Rough figures, taken from calculations and perturbed at random.

Density functional theory with approximate r2SCAN puts the bulk-to-interface segregation energy ΔE_seg (GaAs bulk reference) for C in place of As at the interface of In0.25Ga0.75As on GaAs(001) (1.56×10¹⁴ per cm²) at about -0.01 eV.
Q: What is the approximate HSE06 bulk-to-interface segregation energy ΔE_seg (In0.5Ga0.5As bulk reference) for an interstitial fluorine atom at the interface of In0.5Al0.5As grown on (001)-oriented In0.5Ga0.5As (1.44×10¹⁴ cm⁻²)? A: about -0.75 eV.
With approximate HSE06, the bulk-to-interface segregation energy ΔE_seg (Si0.75Ge0.25 bulk reference) for substitutional B on Ge or Si sites at the Si/Si0.75Ge0.25(001) heterointerface (1.66×10¹⁴ cm⁻²) (remark: the alloy is an ordered stand-in) is 0.0 eV.
As for interstitial Br at the Si/Si0.75Ge0.25(001) interface (1.66×10¹⁴ cm⁻²) (remark: the alloy is an ordered stand-in), the energy change on moving the impurity from bulk silicon to the interface with approximate r2SCAN comes out at -0.06 eV.
The short answer is that the approximate r2SCAN bulk-to-interface segregation energy ΔE_seg (Si0.5Ge0.5 bulk reference) for Se incorporated on Ge or Si sites at the boundary between the Si0.5Ge0.5 layer and the underlying Si(110) (0.6×10¹⁴ cm⁻²) (remark: the alloy is an ordered stand-in) is about -0.08 eV.
Estimated bulk-to-interface segregation energy ΔE_seg (Al0.25Ga0.75As bulk reference) for an interstitial fluorine atom at the interface of Al0.25Ga0.75As grown on (001)-oriented GaAs (1.56×10¹⁴ cm⁻²) (approximate HSE06): about 0.03 eV.
The value we adopt for the approximate HSE06 energy change on moving the impurity from bulk silicon to the interface of interstitial Cl at the Si/Si0.75Ge0.25(001) interface (1.66×10¹⁴ cm⁻²) (remark: the alloy is an ordered stand-in) is -0.02 eV.
At the approximate r2SCAN level, the energy change on moving the impurity from bulk silicon to the interface for S incorporated on Ge or Si sites at the boundary between the Si0.75Ge0.25 layer and the underlying Si(110) (0.6×10¹⁴ cm⁻²) (remark: the alloy is an ordered stand-in) is about -0.12 eV.
Density functional theory with approximate r2SCAN puts the bulk-to-interface segregation energy ΔE_seg (Si0.25Ge0.75 bulk reference) for carbon replacing germanium or silicon at the interface between the Ge layer and the Si0.25Ge0.75(001) substrate (0.79×10¹⁴ cm⁻²) (remark: the alloy is an ordered stand-in) at 0.0 eV.
Density functional theory with approximate r2SCAN puts the bulk-to-interface segregation energy ΔE_seg (In0.5Ga0.5P bulk reference) for a substitutional S impurity (As or P site) at the In0.5Ga0.5P/GaAs(001) interface (0.78×10¹⁴ cm⁻²) at 0.0 eV.
We report the approximate r2SCAN bulk-to-interface segregation energy ΔE_seg (Si0.5Ge0.5 bulk reference) for Pb incorporated on Ge or Si sites at the boundary between the Si0.5Ge0.5 layer and the underlying Si(001) (1.69×10¹⁴ cm⁻²) (remark: the alloy is an ordered stand-in) as about 0.1 eV.
The approximate HSE06 number for the bulk-to-interface segregation energy ΔE_seg (In0.5Ga0.5As bulk reference) of Mn in place of Al, Ga or In at the interface of In0.5Al0.5As on In0.5Ga0.5As(001) (1.44×10¹⁴ per cm²) is 0.00 eV.
What does approximate r2SCAN give for the bulk-to-interface segregation energy ΔE_seg (GaAs bulk reference) of a substitutional Sc impurity (Ga or In site) at the In0.25Ga0.75As/GaAs(001) interface (0.78×10¹⁴ cm⁻²)? -0.31 eV.
For interfacial As-site Te in the AlAs/GaAs(001) heterostructure (1.56×10¹⁴ cm⁻²), the bulk-to-interface segregation energy ΔE_seg (AlAs bulk reference) expected from approximate r2SCAN is about -0.1 eV.
Using approximate HSE06, we find that the bulk-to-interface segregation energy ΔE_seg (Si0.75Ge0.25 bulk reference) for Te in place of Ge or Si at the interface of Si0.75Ge0.25 on Si(110) (1.19×10¹⁴ per cm²) (remark: the alloy is an ordered stand-in) is 0.05 eV.
In this work, the bulk-to-interface segregation energy ΔE_seg (InP bulk reference) for F as an interstitial at the interface of In0.5Al0.5As on InP(001) (0.72×10¹⁴ per cm²) at the approximate r2SCAN level is about -0.49 eV.
